Surrogate-model predictions for known or invented materials

With ML-DFT (r2SCAN), we obtain for V_La (q = 0) in CuLaOSe in P4/nmm (La-rich limit) an E_f of 8.5 eV.
Calculations on a neutral Cs vacancy in Cs4NdDy3Te8 in Cc (Cs-rich) with ML-r2SCAN+rVV10 yield an E_f of 3.0 eV.
With ML-DFT (r2SCAN), we obtain for V_O (q = 0) in CMgO3 in Cmcm (O-rich limit) an E_f of 4.9 eV.
With ML-r2SCAN+rVV10, we obtain for V_Te (q = 0) in GeTe6Y2Zr in R-3m (Te-rich limit) an E_f of 2.8 eV.
Calculations on V_Sb (q = 0) in Sb16Zr15 in P-1 (Sb-rich limit) with ML-DFT (r2SCAN) yield an E_f of 2.9 eV.
Calculations on V_Au (q = 0) in Au3In2Pt2 in Pbcm (Au-rich limit) with ML-DFT (r2SCAN) yield an E_f of 0.4 eV.
With ML-DFT (r2SCAN), we obtain for a neutral P vacancy in SrNi2P2 in I4/mmm (P-rich) an E_f of 2.3 eV.
With ML-DFT (r2SCAN), we obtain for V_B (q = 0) in B6O12U in P-1 (B-rich limit) an E_f of 9.0 eV.
With ML-DFT (r2SCAN), we obtain for V_Rh (q = 0) in Pd4RhRu3Sr2 in P-4m2 (Rh-rich limit) an E_f of 0.6 eV.
Calculations on V_Ca (q = 0) in CaMg2Pd in Cmcm (Ca-rich limit) with ML-DFT (r2SCAN) yield an E_f of 2.1 eV.
Calculations on V_O (q = 0) in MgMnO4Sc in Imma (O-rich limit) with ML-DFT (r2SCAN) yield an E_f of 4.6 eV.
With ML-DFT (r2SCAN), we obtain for V_Mg (q = 0) in InMg2Pt in P4/mmm (Mg-rich limit) an E_f of 1.0 eV.
Calculations on V_Cu (q = 0) in AgCu2PSe4 in P2_1/m (Cu-rich limit) with ML-DFT (r2SCAN) yield an E_f of 0.0 eV.
Calculations on V_Sn (q = 0) in Co2Sc2Sn in Immm (Sn-rich limit) with ML-DFT (r2SCAN) yield an E_f of 2.6 eV.
With ML-DFT (r2SCAN), we obtain for Vac_N (q = 0) in Ge2NV4 in Pbam (N-rich limit) an E_f of 3.2 eV.
With ML-DFT (r2SCAN), we obtain for V_O (q = 0) in Ce2O3Sc in Immm (O-rich limit) an E_f of 6.6 eV.
With ML-DFT (r2SCAN), we obtain for a neutral Se vacancy in BrMg2AlSe4 in I-4 (Se-rich) an E_f of 1.8 eV.
Calculations on Vac_V (q = 0) in PtRuV in Pmma (V-rich limit) with ML-DFT (r2SCAN) yield an E_f of 2.7 eV.
With ML-r2SCAN+rVV10, we obtain for V_K (q = 0) in Ag3KTe2 in P-1 (K-rich limit) an E_f of 2.5 eV.
With ML-DFT (r2SCAN), we obtain for V_O (q = 0) in AlCaCdFeO11W2 in P3m1 (O-rich limit) an E_f of 3.9 eV.
With ML-r2SCAN+rVV10, we obtain for a neutral Cu vacancy in Cu2HoGaAu4 in I-4 (Cu-rich) an E_f of 0.2 eV.
With ML-DFT (r2SCAN), we obtain for a neutral O vacancy in CaInAlO4 in P4122 (O-rich) an E_f of 4.9 eV.
With ML-DFT (r2SCAN), we obtain for V_N (q = 0) in C3HfNNb3 in P4/mmm (N-rich limit) an E_f of 1.7 eV.
With ML-r2SCAN+rVV10, we obtain for V_S (q = 0) in GeIn2S in I-42d (S-rich limit) an E_f of 2.9 eV.